Machine-learning estimates, not calculations

Within ML-predicted r2SCAN+rVV10, Fm-3m Xe(100) on Pn-3m Cu2O(111) is found to have a work of separation of 0.25 J/m².
Pa-3 MgSe2(100) on I-4 BPO4(100) was studied in ML-predicted r2SCAN+rVV10, where its work of separation equals 0.37 J/m².
tetragonal NbPd₃ (112) on a tetragonal Zr₂Ni (101) substrate was studied in ML-predicted r2SCAN+rVV10, where its work of separation equals 3.89 J/m².
Within ML-predicted r2SCAN+rVV10, cubic Ir (111) on a tetragonal CaMoO₄ (101) substrate (remark: this method failed a lab check: work of separation) is found to have a work of separation of 0.88 J/m².
γ-Ni (100) on a tetragonal BiOBr (001) substrate was studied in ML-predicted r2SCAN+rVV10 (remark: this method failed a lab check: work of separation), where its work of separation equals 0.8 J/m².
Within ML-predicted r2SCAN+rVV10, cubic CoSi₂ (111) on an orthorhombic Ca₃VN₃ (010) substrate (remark: this method failed a lab check: work of separation) is found to have a work of separation of 1.43 J/m².
rhombohedral SrSn₂As₂ (0001) on a tetragonal CuAu (001) substrate was studied in ML-predicted r2SCAN+rVV10, where its work of separation equals 1.5 J/m².
hexagonal WC (112̄0) on an orthorhombic RuP₂ (010) substrate was studied in ML-predicted r2SCAN+rVV10 (remark: this method failed a lab check: work of separation), where its work of separation equals 4.19 J/m².
Within ML-predicted r2SCAN+rVV10, polar orthorhombic ZrO₂ (110) on an α-CaF₂ (111) substrate is found to have a work of separation of 1.1 J/m².
Pnma SrIn2O4(001) on C2/m CuNbO3(110) was studied in ML-predicted r2SCAN+rVV10, where its work of separation equals 1.23 J/m².
Within ML-predicted r2SCAN+rVV10, zircon-type ThSiO₄ (110) on a rhombohedral Y₆WO₁₂ (011̄2) substrate is found to have a work of separation of 1.65 J/m².
Be (0001) on top of ScN (001) was studied in ML-predicted r2SCAN+rVV10 (remark: this method failed its lab check), where its work of separation equals 1.35 J/m².